LaRbSiTe₄ (space group P2₁/m) | ML-r²SCAN and r²SCAN+rVV10 | static dielectric constant κ 11
ordered NaBr₀.₇₅Cl₀.₂₅ (space group P2₁/c) | ML-HSE06 | predicted energy gap 5.6 eV
Mn₇Ni₂₄RhSSb₂ (space group P4/mmm) | ML-r2SCAN | formation energy from the elements -0.2 eV atom⁻¹
crystalline Au3Ta on amorphous ZrO2 | ML-r2SCAN (remark: a learned potential made the glass) | unrelaxed work of adhesion 2.3 J/m^2